Values estimated by a neural network for real and hypothetical materials (not calculations):

| Formula | Space group | Method | Gap slope with pressure [meV/GPa] |
|---|---|---|---|
| Sn₂As₃PO₁₄ | No. 2 | ML-r²SCAN+U | 70 |
| Cu₃Si₅P₆ | No. 217 | ML-r²SCAN | -14 |